Approximate values from a learned model for real and hypothetical materials (not first-principles results)

t-ZrO<sub>2</sub>(100) with a ScPO<sub>4</sub>(100) overlayer by ML-r2SCAN+rVV10 (remark: this method failed a lab check) -> work of separation 1.3 J/m²
CuAl<sub>2</sub>(101) with a Ta<sub>2</sub>N(11-2-1) overlayer, coincidence cell 3 by ML-r2SCAN+rVV10 (remark: this method failed a lab check) -> work of separation 3.2 J/m²
Au(111) with a ZrSe<sub>3</sub>(001) overlayer by ML-r2SCAN+rVV10 (remark: this method failed a lab check) -> work of separation 0.8 J/m²
BaSnO<sub>3</sub>(100) with a Pd<sub>4</sub>S(001) overlayer by ML-r2SCAN+rVV10 (remark: this method failed a lab check) -> work of separation 2.0 J/m²
GaAs(100) with a MnGa(001) overlayer by ML-r2SCAN+rVV10 (remark: this method failed a lab check) -> work of separation 2.5 J/m²
ZrSi(111) with a hexagonal La(0001) overlayer, coincidence cell 2 by ML-r2SCAN+rVV10 (remark: this method failed a lab check) -> work of separation 2.4 J/m²
trigonal La<sub>2</sub>O<sub>3</sub>(0001) with a CaTiO<sub>3</sub>(010) overlayer by ML-r2SCAN+rVV10 (remark: this method failed a lab check) -> work of separation 1.6 J/m²
TlSbTe<sub>2</sub>(10-14) with a PbTe(100) overlayer by ML-r2SCAN+rVV10 (remark: this method failed a lab check) -> work of separation 0.5 J/m²